Surrogate-model predictions

Formula; Method; Remark; Work of separation [J/m²]
rhombohedral ZnTiO3(0001) on top of rhombohedral InF3(0001); ML-r²SCAN+rVV10; -; 0.97
I-4 Ti3Ge(110) on I41/amd Sn(110); ML-r²SCAN+rVV10; -; 2.17
orthorhombic TiB(001) on top of monoclinic MnPS3(001); ML-r²SCAN+rVV10; this method failed a lab check: work of separation; 2.22
tetragonal W5Si3(100) on top of cubic Co(100); ML-r²SCAN+rVV10; -; 3.28
hexagonal Os(10-10) on top of hexagonal LaZn5(10-10); ML-r²SCAN+rVV10; -; 4.36
orthorhombic RuAl2(001) on top of cubic GaAs(100); ML-r²SCAN+rVV10; -; 1.84
hexagonal SrAg5(0001) on top of cubic Mo3Al2C(100); ML-r²SCAN+rVV10; -; 2.4
Nb(110)/Y2SiO5(001) (X2 oxyorthosilicate structure); ML-r²SCAN+rVV10; this method failed a lab check: a work of adhesion's change between two substrates; 1.41
tetragonal YB4(110) on top of hexagonal Pt2Si3(0001); ML-r²SCAN+rVV10; -; 3.3
Pt(001) on WSi2(110) (molybdenum disilicide structure); ML-r²SCAN+rVV10; this method has passed no lab check, and failed one on pairs that react; 4.81
rhombohedral RbTmS2(10-11) on top of orthorhombic KO(110); ML-r²SCAN+rVV10; -; 0.62
orthorhombic TiB(101) on top of tetragonal Hf5Te4(110); ML-r²SCAN+rVV10; -; 2.11
orthorhombic CrB(021) on top of cubic PrB6(111); ML-r²SCAN+rVV10; -; 3.98
orthorhombic YGe3(001) on top of hexagonal WC(10-11); ML-r²SCAN+rVV10; -; 3.03
Pm-3n V3Si(100) on Fm-3m CaSe(100); ML-r²SCAN+rVV10; this method failed a lab check: work of separation; 1.05
Pm-3m ScPt3(100) on P63cm GdInO3(10-10); ML-r²SCAN+rVV10; this method failed a lab check: work of separation; 2.27